Surrogate-model predictions

formula  functional  remark  work of separation [J/m²]
orthorhombic NbB (010)/monoclinic Pt5Se4 (001)  ML-r2SCAN+rVV10  -  3.2
hexagonal Ta2GaC (0001)/tetragonal FePt (101)  ML-r2SCAN+rVV10  -  5.1
R-3m Ba3As2O8(0001) on R-3m MgB9N(0001)  ML-r2SCAN+rVV10  -  0.8
P6/mmm BaAg5(0001) on Pm-3m RuAl(100)  ML-r2SCAN+rVV10  -  3
tetragonal VNi3 (101)/fcc Cu (110)  ML-r2SCAN+rVV10  -  4.4
P63/mmc Ti(0001) on P-6m2 ZrTe(11-20)  ML-r2SCAN+rVV10  -  2.8
B2 VTc (100)/hcp Lu (10-10)  ML-r2SCAN+rVV10  -  4.5
hexagonal Ti2InN (0001)/orthorhombic TlI (001)  ML-r2SCAN+rVV10  this method failed a lab check: work of separation  1.4
P63/mmc Ru(10-10) on P63/mmc LaSeF(10-12)  ML-r2SCAN+rVV10  this method failed a lab check: work of separation  2
cubic LuRh2 (100)/orthorhombic Ta3I7 (001)  ML-r2SCAN+rVV10  this method failed a lab check: work of separation  0.9
tetragonal TiAl3 (101)/orthorhombic MoO3 (100)  ML-r2SCAN+rVV10  this method failed a lab check: work of separation  2.9
tetragonal Nb5Se4 (100)/hexagonal Tc (0001)  ML-r2SCAN+rVV10  -  1.7
hexagonal LaCu2 (10-11)/rhombohedral CdCN2 (01-12)  ML-r2SCAN+rVV10  this method failed a lab check: work of separation  1.4
hexagonal Mo2GaC (0001)/tetragonal VNi3 (112)  ML-r2SCAN+rVV10  -  5.5
rhombohedral RbSmSe2 (10-14)/trigonal SrMg2Sb2 (0001)  ML-r2SCAN+rVV10  -  0.7
L12 HfIr3 (100)/rhombohedral CuGaO2 (01-12)  ML-r2SCAN+rVV10  this method failed a lab check: work of separation  2.3